PbZnO₂ in Cccm; ML-r²SCAN; shear modulus of elasticity: 18 GPa
gamma-brass Co₂Zn₁₁, neutral vacancy on the Co sublattice, Co-rich; ML-r²SCAN; ΔE_f: 0.7 eV
(010)-oriented Zr₃Al₇ surface in C2/m; an ML model of the study of adsorption in HSE06+D4 (starting from r2SCAN's structures); ΔE_H* (HSE06+D4): -0.9 eV
film of Mo(110) on LiYF₄(112) (scheelite structure); ML-r2SCAN+rVV10 (remark: this method failed a lab check); ideal work of separation: 0.7 J/m^2
Al₃Y on an amorphous Al₂O₃ substrate, with 2 O/nm² at the interface; ML-r²SCAN (remark: a learned potential made the glass; this method failed a lab check); metal gate effective work function: 3.6 eV
monolayer ZrS3 on Au(110); ML-r2SCAN+rVV10 with HSE06 band edges (remark: this method failed a lab check); n-type SBH: 0.1 eV
RbInO₂ in R-3m, vacancy on the Rb sublattice; ML-r2SCAN with HSE06 band edges (remark: further charges may be stable); ε(0/1−) − E_v: 0.8 eV
CaSiGe₂Bi₄O₁₃ in Cc; ML-r²SCAN; ΔE_f: -1.9 eV per atom